Machine-learning estimates, not calculations

| crystal | functional | remark | work of separation [J/m²] |
|---|---|---|---|
| Fm-3m Ag(100) on I4/mcm Ta2B(101) | estimated r2SCAN+rVV10 | - | 2.9 |
| ZrRh3(111)/Ta2C(01-11) interface | estimated r2SCAN+rVV10 | - | 4.3 |
| R-3c LaCuO3(01-12) on Pm-3m ScPt(110) | estimated r2SCAN+rVV10 | - | 5.8 |
| Nb2Se3(10-1)/SrY2O4(001) interface | estimated r2SCAN+rVV10 | this method failed a lab check: work of separation | 1.5 |